Estimates for ideal, clean interfaces

surrogate r²SCAN+rVV10 gives P6/mmm BaAg5(0001) on Pm-3m YPt3(110) a work of separation of 3 J/m².
surrogate r²SCAN+rVV10 predicts that CoB(210) [Pnma] on a ZrSiS(001) [P4/nmm] substrate has a work of separation of 1.1 J/m².
surrogate r²SCAN+rVV10 predicts that Pm-3m LaCd(111) on P63/mmc Nb2GaC(0001) has a work of separation of 2.9 J/m².
surrogate r²SCAN+rVV10 gives Ta(110) [Im-3m] on a Cu2HgSiSe4(110) [Pmn21] substrate (remark: this method failed a lab check: work of separation) a work of separation of 2.6 J/m².
surrogate r²SCAN+rVV10 predicts that Tl(0001)/SiO2(100) (rutile structure) (remark: this method failed a lab check: a work of adhesion's change between two substrates) has a work of separation of 0.5 J/m².
surrogate r²SCAN+rVV10 gives Fm-3m YSb(100) on Fm-3m MgO(100) (remark: this method failed a lab check: work of separation) a work of separation of 0.6 J/m².
surrogate r²SCAN+rVV10 predicts that BaAl2O4(0001) [P6322] on a LiTa3O8(010) [C2/c] substrate has a work of separation of 1.7 J/m².
surrogate r²SCAN+rVV10 gives Sr(001)/Pd-ended PdCoO2(0001) (delafossite type) (remark: this method has passed no lab check, and failed one on pairs that react) a work of separation of 2.7 J/m².